These notes report only estimates from a machine-learned model of what the named methods would give, not calculations or measurements. Some random noise has been added.

In the case of the nearest-neighbour pair of an extra H atom between lattice sites and an extra Pd atom between lattice sites in Si2N2O, the pairing energy (isolated neutral defects minus neutral pair, positive if bound) from ML-estimated HSE06 is 1.84 eV.
The ML-estimated HSE06 number for the binding energy (drop in energy from two distant neutral defects to one neutral pair) of the C interstitial in the first coordination shell of a single N atom replacing Si in SiGe (F-43m) is 2.6 eV.
The ML-estimated HSE06 result for the binding energy of the added interstitial of the complex formed when Zn at an interstitial site joins the dopant-decorated vacancy Se3V in Si (remark: all defects neutral) is 2.9 eV.
For a system consisting of a film of W(110) on HfC(001) (rock salt structure) with S at a coverage of 0.58 ML at the interface (remark: not checked against measurements), the ML-estimated r2SCAN relaxed work of separation (impurity left on the energetically preferred surface) is about 0.0 J/m².
The entry for P on the N sublattice with a vacancy on the N sublattice as its nearest neighbour in wurtzite GaN records the ML-estimated HSE06 binding energy (drop in energy from two distant neutral defects to one neutral pair) as about 0.7 eV.
Method: ML-estimated r2SCAN; property: interfacial work of separation; structure: an interface holding a sheet density of 1.3e15 Cl atoms per cm² between Bi(0001) and RuB2(110) (ruthenium diboride structure) (remark: not checked against measurements); value: 0.8 J/m2.
At the ML-estimated r2SCAN level, the bulk-to-interface segregation energy for a single B atom replacing Si at the PdSn4/Si(110) interface (remark: an idealized interface) is about -0.4 eV.
The predicted binding energy for a single Li adatom and the N adatom on neighbouring sites in monolayer WS2 (remark: all defects neutral), using ML-estimated HSE06, is 1.42 eV.
We report the ML-estimated HSE06 binding energy (neutral pair relative to its separate neutral parts, positive if bound) for Cu occupying one Si site directly beside the Mn-on-Si substitution in Si (Fd-3m) as about 0.73 eV.
Method: ML-estimated HSE06; property: defect-defect binding energy; structure: the Ni-on-Si substitution immediately neighbouring a single Au interstitial in Si (remark: all defects neutral); value: 2.1 eV.
The ML-estimated r2SCAN number for the work of separation of W(110) on IrO2(100) (rutile structure) with Cr at 7.1 atoms per nm² where the two meet (remark: not checked against measurements) is 3.1 J/m².
In this work, the segregation energy (final minus initial energy as the dopant leaves the semiconductor interior for the best interface site) for Bi occupying one Ge site at the plane of contact between ScPd3 and Ge(111) (remark: an idealized interface) at the ML-estimated r2SCAN level is -1.5 eV.
